# ML estimates for materials that may not exist

Task: estimate the ML-r²SCAN result for LaMg2Zn2Sn2 in R-3m, No. 166.
Answer: bulk modulus of elasticity 56 GPa

Task: estimate the ML-r²SCAN result for Fe2Cu4Ce3 in C2/m, No. 12.
Answer: bulk modulus of elasticity 70 GPa

Q: What does ML-r²SCAN give for V4Pd5Pt4 in I4/m, No. 87?
A: The bulk modulus of elasticity is 204 GPa.

Q: What does ML-r2SCAN+rVV10 give for Ta3Te2S4 in P3m1, No. 156?
A: The bulk modulus of elasticity is 32 GPa.

Task: estimate the ML-r2SCAN+rVV10 result for ordered YSe0.375Te0.5S0.125 in R-3m, No. 166.
Answer: bulk modulus of elasticity 75 GPa

Task: estimate the ML-r2SCAN+U result for CrTaO3 in P21/c, No. 14.
Answer: bulk modulus of elasticity 177 GPa

Task: estimate the ML-r2SCAN+rVV10 result for MgV2Te6 in P-3m1, No. 164.
Answer: bulk modulus of elasticity 30 GPa

Task: estimate the ML-r²SCAN result for Ca5AgZn4 in P4/mmm, No. 123.
Answer: bulk modulus of elasticity 37 GPa

Task: estimate the ML-r2SCAN+rVV10 result for HfSnBr6 in P31m, No. 157.
Answer: bulk modulus of elasticity 11 GPa

Task: estimate the ML-r²SCAN result for NiPd3Ge4 in Pm.
Answer: bulk modulus of elasticity 139 GPa

Q: What does ML-r²SCAN give for Cu2Ga2Zn7 in C2/m, No. 12?
A: The bulk modulus of elasticity is 96 GPa.

Q: What does ML-r²SCAN give for NdCrBeB3 in Cmmm, No. 65?
A: The bulk modulus of elasticity is 145 GPa.

Q: What does ML-r²SCAN give for Pb2PtCrO6 in P-3m1, No. 164?
A: The bulk modulus of elasticity is 84 GPa.

Task: estimate the ML-r²SCAN result for CsMgAsO4 in P21/c, No. 14.
Answer: bulk modulus of elasticity 37 GPa

Task: estimate the ML-r²SCAN result for Ca3Th2Pt2 in C2/m, No. 12.
Answer: bulk modulus of elasticity 43 GPa

Task: estimate the ML-r²SCAN result for Hf3Sc7V4Mo7N22 in P21/c.
Answer: bulk modulus of elasticity 264 GPa

Task: estimate the ML-r²SCAN result for Ta6AlSi in Cc, No. 9.
Answer: bulk modulus of elasticity 200 GPa

Q: What does ML-r²SCAN give for Ca2Ni5As4 in Fmmm, No. 69?
A: The bulk modulus of elasticity is 100 GPa.

Task: estimate the ML-r²SCAN result for ScPdSnSi2 in I4mm, No. 107.
Answer: bulk modulus of elasticity 101 GPa

Task: estimate the ML-r²SCAN result for Sc2Mg2Ga in Cmmm.
Answer: bulk modulus of elasticity 55 GPa

Task: estimate the ML-r²SCAN result for La2SnGe2 in P4/mbm.
Answer: bulk modulus of elasticity 62 GPa

Task: estimate the ML-r²SCAN result for LaSc3Cu7N in P4/mmm, No. 123.
Answer: bulk modulus of elasticity 105 GPa

Q: What does ML-r2SCAN+U+rVV10 give for C3H3MnCsO6 in C2/c, No. 15?
A: The bulk modulus of elasticity is 20 GPa.

Task: estimate the ML-r²SCAN result for Ce6PtGa5 in Cmmm.
Answer: bulk modulus of elasticity 59 GPa